Surrogate-model predictions

Compound & Space group & Case & Theory & Result \\
\hline
α-BeO & - & C(i)–Se(O) & surrogate HSE06 & binding energy E_b (isolated defects minus complex) for Fermi energy at mid-gap 0.98 eV \\
Si & - & Si(i)–Ni(i) & ML-predicted HSE06 & binding energy E_b (isolated defects minus complex) for neutral defects 0.79 eV \\
4H-SiC & - & N(Si)–F(C) & surrogate HSE06 & binding energy E_b (isolated defects minus complex) for Fermi energy at the conduction band edge 3.05 eV \\
alpha-Al2O3 & No. 167 & F(O)–As(Al) & ML-estimated HSE06 & binding energy E_b (isolated defects minus complex) for neutral defects 3.09 eV \\